Estimates from a network trained on simulations for possibly hypothetical materials (not first-principles results).

Crystal & Space group & Method & Mean electron mass [electron masses] \\
\hline
trigonal Ge7H3N2NaO6 & P3121, No. 152 & ML-r2SCAN+rVV10 & 1.1 \\
hexagonal ZnGeSiO5 & P-6m2, No. 187 & ML-r2SCAN+rVV10 & 0.4 \\
monoclinic Rb3Y12TlHg4S24 & C2, No. 5 & ML-r²SCAN & 1.0 \\
orthorhombic SbOF & Pna21, No. 33 & ML-r2SCAN+rVV10 & 1.0 \\
AgAuF3 & P21/c & ML-r²SCAN & 2.1 \\
triclinic C13H9BCl3N & P-1, No. 2 & ML-r2SCAN+rVV10 & 5 \\
triclinic Li18H6Cl18N2 & P-1, No. 2 & ML-r2SCAN+rVV10 & 0.7 \\
triclinic C16H12O2S & P-1, No. 2 & ML-r²SCAN & 7 \\